Approximate values from a learned model:

ML-r2SCAN+rVV10 with HSE06 band edges run on Re(0001) in contact with HfO2(100) (polar orthorhombic hafnia type) finished: electron injection barrier = 2.09 eV
ML-r2SCAN+rVV10 run on Ag(100) (Fm-3m)/TlSe(110) (I4/mcm) (remark: this method failed a lab check) finished: work of separation W_sep = 0.82 J m⁻²
ML-r²SCAN run on largely disordered Cd on top of amorphous ZrO2 (remark: a learned potential made the glass; this method failed a lab check) finished: effective work function = 3.88 eV
ML-r²SCAN run on Ta2O5(CO2) (I4/mcm), neutral point defect V_C, C-rich growth conditions finished: defect formation energy = 7.21 eV
ML-r²SCAN run on SrGa3Ge (Cmcm) finished: estimated electronic band gap = 0.00 eV
ML-r2SCAN with HSE06 band edges run on Ti2Ga on InP(110) (remark: this method failed a lab check) finished: electron injection barrier = 0.26 eV
ML-r²SCAN run on PbMoO4 (I4_1/amd) finished: formation energy = -1.91 eV/atom
ML-r²SCAN run on Pr3Ni4Ga4 (Immm) finished: bulk modulus B_0 = 95 GPa
ML-RPBE run on Y3V2Zn2GaRu(010) (Cc) finished: N adsorption energy (RPBE) = -1.92 eV
ML-r²SCAN run on amorphous titanium tantalum silicon oxide (Ti0.6Ta0.25Si0.15O2.125) (remark: a learned potential made the glass) finished: formation energy per atom = -2.84 eV/atom
ML-r²SCAN run on amorphous SiO2/HfO2 with an oxide layer of Nb (remark: a learned potential made the glass; this method failed a lab check; the HfO2 is largely crystalline) finished: ΔV_T = -0.238 V
ML-r2SCAN+rVV10 run on a-H-N-Si-O (24 at.% N, 18 at.% Si and 9 at.% O, balance H, ρ = 2.102 g/cm³) (remark: a learned potential made the glass) finished: formation energy per atom = -0.86 eV/atom
ML-r2SCAN+rVV10 with HSE06 band edges run on MgCd3Te4 (I-42m), interstitial S, in the growth that favours it most (remark: further charges may be stable) finished: formation energy with the Fermi level at midgap = 1.90 eV
an ML model of a dielectric-dependent hybrid + spin-orbit coupling run on β-Al0.75Ga1.25O3/β-Al0.75In0.25GaO3 on β-Ga2O3(010) (remark: this method failed a lab check) finished: conduction band offset of β-Al0.75In0.25GaO3 with respect to β-Al0.75Ga1.25O3 = -0.26 eV
ML-r²SCAN run on interface between Mo3Os and Ga2AsSb(001) finished: interfacial energy = 1.23 J m⁻²
ML-r²SCAN run on interface between VPt2 and Ga2AsSb(001) finished: interfacial energy = 0.60 J m⁻²